Machine-learning estimates for real and hypothetical materials (not simulated directly).

Compound & Theory & Remark & Hole barrier from the first layer into the second [eV] \\
\hline
SrZrO3/PbHf0.75Sn0.25O3 on PbZrO3(001) & an ML model of a dielectric-dependent hybrid + SOC & this method failed a lab check & -1.1 \\
NaNbO3/SrZr0.5Sn0.5O3 on BaSn0.25Ti0.75O3(001) & an ML model of a dielectric-dependent hybrid + SOC & this method failed a lab check & 0.8 \\
interface of β-Al0.75In0.5Ga0.75O3 with β-(Al0.75Ga0.25)2O3 on β-AlGaO3(−201) & an ML model of a dielectric-dependent hybrid + SOC & this method failed a lab check & 0.8 \\
interface of Sr0.5Pb0.5Ti0.75Ge0.25O3 with NaSbO3 on LaAlO3(001) & an ML model of a dielectric-dependent hybrid + SOC & this method failed a lab check & 2.2 \\